Calculated results with some random noise added

alpha-aluminium oxide (No. 167), Ti_Al–Zr_Al pair by approximate HSE06 → binding energy for Ti_Al× + Zr_Al• ⇌ (Ti_Al–Zr_Al)• (energy cost of separating the pair) 0.02 eV
polar orthorhombic hafnium dioxide (No. 29), Sc_Hf–Si_Hf pair by approximate HSE06 → trap level Et − Ev (-/2-) 5.04 eV
4H-carborundum, B_C–B_Si pair by approximate HSE06 → binding energy for EF = Ev + Eg/2 (energy cost of separating the pair) -0.02 eV